{"compound": "CNb4Sn2", "space_group": "Pbam", "method": "ML-r2SCAN meta-GGA", "plasma frequency [eV]": 3.13}
{"compound": "β-Ga2O3/β-InGaO3 interface, coherently strained to (010)-oriented β-AlGaO3", "method": "an ML model of a dielectric-dependent hybrid + SOC", "remark": "this method failed a lab check", "hole barrier from the first layer into the second [eV]": -0.28}
{"compound": "CsDyS2", "space_group": "R-3m", "system": "(10-17) surface", "method": "ML-r²SCAN+rVV10", "surface energy [J/m²]": 0.54}
{"compound": "CuO3Zr (110) surface", "space_group": "Pbcm", "system": "from the bulk band edges", "method": "ML-r2SCAN meta-GGA", "ionization potential [eV]": 5.76}
{"compound": "Br6Cs2Si", "space_group": "Fm-3m", "method": "ML-r2SCAN meta-GGA", "electronic permittivity by r2SCAN": 3.21}
{"compound": "SiO2/HfO2 (amorphous, oxide dipole layer with Ag/Ga = 75/25)", "method": "ML-r2SCAN meta-GGA", "remark": "a learned potential made the glass; this method failed a lab check; the HfO2 is largely crystalline", "threshold shift [V]": -0.795}
{"compound": "amorphous Si31S13Te28Se28", "method": "ML-r²SCAN+D3", "remark": "a learned potential made the glass", "formation energy [eV/atom]": -0.27}
{"compound": "Sn(100) on Y2O3(110) (bixbyite structure)", "method": "ML-r²SCAN+rVV10 with HSE06 band edges", "electron barrier [eV]": 2.09}
{"compound": "Ge9Ir9Ni2V4", "space_group": "C2", "method": "ML-r2SCAN meta-GGA", "energy of formation [eV per atom]": -0.37}
{"compound": "AlPd24Y8", "space_group": "Pm-3m", "method": "ML-r2SCAN meta-GGA", "shear modulus [GPa]": 54}
{"compound": "InMg4PSe4", "space_group": "Cmmm", "method": "ML-r²SCAN+rVV10", "mean electron mass [electron masses]": 0.268}
{"compound": "Fe3Ti7 (310) surface", "space_group": "C2/m", "method": "ML-r²SCAN+rVV10", "surface energy [J/m²]": 2.39}
{"compound": "Cl2O2VZr", "space_group": "Pmm2", "method": "ML-r²SCAN+U", "shear modulus [GPa]": 19.4}
{"compound": "CNb4Y2", "space_group": "Fd-3m", "method": "ML-r2SCAN meta-GGA", "remark": "without LO-TO splitting", "top optical phonon [cm⁻¹]": 520}
{"compound": "V2Ga5 on Ge(110)", "method": "ML-r²SCAN with HSE06 band edges", "remark": "this method failed a lab check", "electron barrier [eV]": 0.60}
{"compound": "AcSbSe3", "space_group": "Pnma", "system": "point defect Ni_Sb, in the growth environment that most promotes this defect", "method": "ML-r²SCAN+rVV10 with HSE06 band edges", "remark": "further charges may be stable", "formation energy with Fermi level in mid gap [eV]": 0.97}
{"compound": "La2O2Se(01-11) contacted by Co2FeAl(110)", "method": "ML-r²SCAN+rVV10 with HSE06 band edges", "remark": "this method failed a lab check", "electron barrier [eV]": 1.26}
{"compound": "Be3In2S6", "space_group": "R3", "system": "point defect V_In", "method": "ML-r²SCAN+rVV10 with HSE06 band edges", "remark": "further charges may be stable", "transition level above valence band (0/-1) [eV]": 1.12}
{"compound": "N2PbSc3", "space_group": "P63/mmc", "system": "point defect V_N^×, N-rich conditions", "method": "ML-r2SCAN meta-GGA", "defect formation energy [eV]": 4.72}
{"compound": "BiCsO2", "space_group": "R-3m", "method": "ML-r2SCAN meta-GGA", "static permittivity": 30.2}
{"compound": "AsCrS", "space_group": "P213", "method": "ML-r2SCAN meta-GGA", "static permittivity": 15.6}
{"compound": "Ca3IrMg (110) surface", "space_group": "I4mm", "method": "ML-r²SCAN+rVV10", "surface energy [J/m²]": 0.67}
{"compound": "Ca4OSb2", "space_group": "P21212", "system": "point defect V_Sb", "method": "ML-r²SCAN+rVV10 with HSE06 band edges", "remark": "further charges may be stable", "transition level above valence band (+1/0) [eV]": 1.45}
{"compound": "amorphous Hf–La–Si–O–N (21.5 at.% Hf, 15 at.% La, 4 at.% Si, 31.5 at.% O and 28 at.% N)", "method": "ML-r²SCAN+rVV10", "remark": "a learned potential made the glass", "Young's modulus [GPa]": 113}
{"compound": "C3Ca2Hf16N14P3Zr2 (113) surface", "space_group": "P2/m", "method": "ML-RPBE", "adsorption energy of S by RPBE [eV]": -1.52}
{"compound": "amorphous Zr–Hf–Al–O (23.5 at.% Zr, 6.5 at.% Hf, 4.1 at.% Al and 66 at.% O)", "method": "ML-r²SCAN with HSE06's shift", "remark": "a learned potential made the glass; this method failed a lab check", "estimated Tauc gap [eV]": 5.18}
{"compound": "Al2In8Rh (101) surface", "space_group": "P4/mmm", "method": "ML-r2SCAN meta-GGA", "work function [eV]": 4.07}
{"compound": "GaAs0.25Sb0.75/In0.5625Ga0.4375P on In0.3125Al0.6875P(001)", "method": "ML-HSE06 + SOC", "remark": "this method failed a lab check", "hole barrier from the first layer into the second [eV]": 1.37}
{"compound": "As3La4Pd6Y2", "space_group": "Immm", "system": "point defect V_Y^×, Y-rich conditions", "method": "ML-r2SCAN meta-GGA", "defect formation energy [eV]": 3.24}
{"compound": "Cl2InO2Pb2", "space_group": "C2/m", "system": "at T = 300 K", "method": "ML-r²SCAN+rVV10", "isotopically pure lattice thermal conductivity [W/(m K)]": 2.01}
{"compound": "Al(001) on W2C(111)", "method": "ML-r²SCAN+rVV10", "remark": "this method failed a lab check", "work of separation [J/m²]": 3.21}
{"compound": "CoGe2Ni2Pt2", "space_group": "Pmn21", "method": "ML-r2SCAN meta-GGA", "energy of formation [eV per atom]": -0.26}